Machine-learning estimates, not calculations

Task: estimate the ML-estimated r²SCAN+rVV10 result for orthorhombic PtGe2(010)/orthorhombic PdGe(011).
Answer: work of separation (WoS) 2.1 J/m²

Q: What does ML-estimated r²SCAN+rVV10 give for orthorhombic AlGaN2(110) [wurtzite (10-10)]/cubic CdTe(100)?
A: The work of separation (WoS) is 0.7 J/m².

Task: estimate the ML-estimated r²SCAN+rVV10 result for the Nb(110)–BN(110) (zinc blende structure) interface (remark: this method failed its lab check).
Answer: interfacial cleavage energy 2.74 J/m²

Task: estimate the ML-estimated r²SCAN+rVV10 result for Cmmm Nb5B6(010) on 4H SiC(10-10) (remark: this method failed a lab check: work of separation).
Answer: work of separation (WoS) 4.65 J/m²

Task: estimate the ML-estimated r²SCAN+rVV10 result for tetragonal V3B2(110)/orthorhombic Sb2Se3(100) (remark: this method failed a lab check: work of separation).
Answer: work of separation (WoS) 3.08 J/m²

Q: What does ML-estimated r²SCAN+rVV10 give for α-MoB(001)/cubic TiC(100)?
A: The work of separation (WoS) is 4.4 J/m².

Q: What does ML-estimated r²SCAN+rVV10 give for Chevrel-phase Mo3Te4(10-11)/monoclinic BiVO4(010) (remark: this method failed a lab check: work of separation)?
A: The work of separation (WoS) is 0.6 J/m².

Q: What does ML-estimated r²SCAN+rVV10 give for rhombohedral Al2O3(0001)/orthorhombic LaYO3(001)?
A: The work of separation (WoS) is 2.12 J/m².

Task: estimate the ML-estimated r²SCAN+rVV10 result for α-V2C(110)/cubic Mo3Ge(100).
Answer: work of separation (WoS) 5.07 J/m²

Q: What does ML-estimated r²SCAN+rVV10 give for bcc Ta(100)/tetragonal BiOF(001) (remark: this method failed a lab check: work of separation)?
A: The work of separation (WoS) is 1.43 J/m².

Q: What does ML-estimated r²SCAN+rVV10 give for tetragonal MnIr(110)/hexagonal Nd(0001)?
A: The work of separation (WoS) is 3.18 J/m².

Q: What does ML-estimated r²SCAN+rVV10 give for cubic Pd3Sn(100)/orthorhombic BiInO3(110) (remark: this method failed a lab check: work of separation)?
A: The work of separation (WoS) is 1.04 J/m².

Task: estimate the ML-estimated r²SCAN+rVV10 result for tetragonal Mo3B2(201)/cubic FeSi(110) (remark: this method failed a lab check: work of separation).
Answer: work of separation (WoS) 4.36 J/m²

Q: What does ML-estimated r²SCAN+rVV10 give for cubic TaIr3(111)/B2 PrMg(100)?
A: The work of separation (WoS) is 3.52 J/m².

Task: estimate the ML-estimated r²SCAN+rVV10 result for Pm-3m HfIr3(111) on Im-3m Li(110).
Answer: work of separation (WoS) 2.66 J/m²

Q: What does ML-estimated r²SCAN+rVV10 give for cubic ScPd3(110)/cubic HoTe(100)?
A: The work of separation (WoS) is 2.37 J/m².